* PbZrO3/LaScO3 on BiInO3(001): an ML model of a dielectric-dependent hybrid + spin-orbit coupling (remark: this method failed a lab check) ΔEc (second layer relative to the first layer) 1.8 eV
* β-Al0.25In0.25Ga1.5O3/β-In0.25Ga1.75O3 on β-Al0.5In0.25Ga1.25O3(001): an ML model of a dielectric-dependent hybrid + spin-orbit coupling (remark: this method failed a lab check) ΔEc (second layer relative to the first layer) -0.2 eV
* LaAlxLu1−xO3 (x = 0.75)/AgTaO3 on SrTiO3(001): an ML model of a dielectric-dependent hybrid + spin-orbit coupling (remark: this method failed a lab check) ΔEc (second layer relative to the first layer) -2.4 eV
* PbGeO3/AgTaO3 on NdScO3(001): an ML model of a dielectric-dependent hybrid + spin-orbit coupling (remark: this method failed a lab check) ΔEc (second layer relative to the first layer) 2.0 eV
* SrSnxTi1−xO3 (x = 0.25)/La0.5Bi0.5Al0.5Ga0.5O3 on GdScO3(001): an ML model of a dielectric-dependent hybrid + spin-orbit coupling (remark: this method failed a lab check) ΔEc (second layer relative to the first layer) 0.7 eV
* BiYO3/La0.5Y0.5Sc0.75In0.25O3 on NdScO3(001): an ML model of a dielectric-dependent hybrid + spin-orbit coupling (remark: this method failed a lab check) ΔEc (second layer relative to the first layer) 1.7 eV
* β-(AlxGa1−x)2O3 (x = 0.625)/β-Al0.5In0.25Ga1.25O3 on β-Ga2O3(010): an ML model of a dielectric-dependent hybrid + spin-orbit coupling (remark: this method failed a lab check) ΔEc (second layer relative to the first layer) -1.1 eV
* β-AlxIn1−xGaO3 (x = 0.5)/β-(AlxGa1−x)2O3 (x = 0.625) on β-Ga2O3(−201): an ML model of a dielectric-dependent hybrid + spin-orbit coupling (remark: this method failed a lab check) ΔEc (second layer relative to the first layer) 0.9 eV
* SrxPb1−xTiO3 (x = 0.5)/CaSnO3 on Ba0.5Sr0.5HfO3(001): an ML model of a dielectric-dependent hybrid + spin-orbit coupling (remark: this method failed a lab check) ΔEc (second layer relative to the first layer) 0.2 eV
* KTaxSb1−xO3 (x = 0.5)/LaAlO3 on SrTiO3(001): an ML model of a dielectric-dependent hybrid + spin-orbit coupling (remark: this method failed a lab check) ΔEc (second layer relative to the first layer) 0.5 eV
* BaZrxSn1−xO3 (x = 0.5)/KTaxNb1−xO3 (x = 0.75) on LaInO3(001): an ML model of a dielectric-dependent hybrid + spin-orbit coupling (remark: this method failed a lab check) ΔEc (second layer relative to the first layer) -2.9 eV
* BaxSr1−xTiO3 (x = 0.5)/LaScO3 on Ba0.5Sr0.5ZrO3(001): an ML model of a dielectric-dependent hybrid + spin-orbit coupling (remark: this method failed a lab check) ΔEc (second layer relative to the first layer) 2.5 eV
* BaHfxTi1−xO3 (x = 0.75)/AgNbO3 on Ba0.5Pb0.5Hf0.25Sn0.75O3(001): an ML model of a dielectric-dependent hybrid + spin-orbit coupling (remark: this method failed a lab check) ΔEc (second layer relative to the first layer) -1.3 eV
* BiScO3/KTa0.75Sb0.25O3 on SrTiO3(001): an ML model of a dielectric-dependent hybrid + spin-orbit coupling (remark: this method failed a lab check) ΔEc (second layer relative to the first layer) -0.5 eV
* LaAl0.25Lu0.75O3/KNbO3 on PrScO3(001): an ML model of a dielectric-dependent hybrid + spin-orbit coupling (remark: this method failed a lab check) ΔEc (second layer relative to the first layer) -3.8 eV
* SrSnO3/LaScO3 on La0.5Bi0.5ScO3(001): an ML model of a dielectric-dependent hybrid + spin-orbit coupling (remark: this method failed a lab check) ΔEc (second layer relative to the first layer) 2.5 eV
* K0.5Ag0.5Ta0.5Nb0.5O3/SrHfxTi1−xO3 (x = 0.25) on KTaO3(001): an ML model of a dielectric-dependent hybrid + spin-orbit coupling (remark: this method failed a lab check) ΔEc (second layer relative to the first layer) 0.4 eV
* Sr0.5Pb0.5Zr0.25Sn0.75O3/PbZrO3 on KNbO3(001): an ML model of a dielectric-dependent hybrid + spin-orbit coupling (remark: this method failed a lab check) ΔEc (second layer relative to the first layer) -0.8 eV
* SrSn0.25Ti0.75O3/PbHf0.5Ti0.5O3 on CaZr0.75Hf0.25O3(001): an ML model of a dielectric-dependent hybrid + spin-orbit coupling (remark: this method failed a lab check) ΔEc (second layer relative to the first layer) 0.4 eV
* BaTiO3/BaxPb1−xSnO3 (x = 0.5) on KNbO3(001): an ML model of a dielectric-dependent hybrid + spin-orbit coupling (remark: this method failed a lab check) ΔEc (second layer relative to the first layer) -0.1 eV
* β-(AlxGa1−x)2O3 (x = 0.375)/β-(AlxGa1−x)2O3 (x = 0.75) on β-Ga2O3(010): an ML model of a dielectric-dependent hybrid + spin-orbit coupling (remark: this method failed a lab check) ΔEc (second layer relative to the first layer) 0.7 eV
* KTaO3/SrZr0.5Hf0.5O3 on LaScO3(001): an ML model of a dielectric-dependent hybrid + spin-orbit coupling (remark: this method failed a lab check) ΔEc (second layer relative to the first layer) 2.1 eV
* NaNbxSb1−xO3 (x = 0.5)/LaGaxSc1−xO3 (x = 0.25) on SrTiO3(001): an ML model of a dielectric-dependent hybrid + spin-orbit coupling (remark: this method failed a lab check) ΔEc (second layer relative to the first layer) 2.2 eV
* BiAlxSc1−xO3 (x = 0.75)/CaHfO3 on SrTiO3(001): an ML model of a dielectric-dependent hybrid + spin-orbit coupling (remark: this method failed a lab check) ΔEc (second layer relative to the first layer) 2.6 eV
* β-Ga2O3/β-AlxIn1−xGaO3 (x = 0.5) on β-Al0.5Ga1.5O3(010): an ML model of a dielectric-dependent hybrid + spin-orbit coupling (remark: this method failed a lab check) ΔEc (second layer relative to the first layer) -0.2 eV
* AgTaO3/SrSnO3 on LaScO3(001): an ML model of a dielectric-dependent hybrid + spin-orbit coupling (remark: this method failed a lab check) ΔEc (second layer relative to the first layer) 0.0 eV
* BaxSr1−xHfO3 (x = 0.5)/SrxPb1−xSnO3 (x = 0.5) on BaSn0.75Ti0.25O3(001): an ML model of a dielectric-dependent hybrid + spin-orbit coupling (remark: this method failed a lab check) ΔEc (second layer relative to the first layer) -2.0 eV
* β-Al0.5In0.25Ga1.25O3/β-(AlxGa1−x)2O3 (x = 0.625) on β-Al1.5In0.25Ga0.25O3(010): an ML model of a dielectric-dependent hybrid + spin-orbit coupling (remark: this method failed a lab check) ΔEc (second layer relative to the first layer) 1.2 eV
* LaAl0.25In0.75O3/La0.5Bi0.5ScO3 on NaNbO3(001): an ML model of a dielectric-dependent hybrid + spin-orbit coupling (remark: this method failed a lab check) ΔEc (second layer relative to the first layer) -1.1 eV
* NaSbO3/BaSnxGe1−xO3 (x = 0.25) on BiAl0.75Lu0.25O3(001): an ML model of a dielectric-dependent hybrid + spin-orbit coupling (remark: this method failed a lab check) ΔEc (second layer relative to the first layer) -1.0 eV
* LaxY1−xInO3 (x = 0.5)/BaSnO3 on BaHf0.25Sn0.75O3(001): an ML model of a dielectric-dependent hybrid + spin-orbit coupling (remark: this method failed a lab check) ΔEc (second layer relative to the first layer) -2.2 eV
* CaHfO3/NaTaxSb1−xO3 (x = 0.5) on SrTiO3(001): an ML model of a dielectric-dependent hybrid + spin-orbit coupling (remark: this method failed a lab check) ΔEc (second layer relative to the first layer) -1.7 eV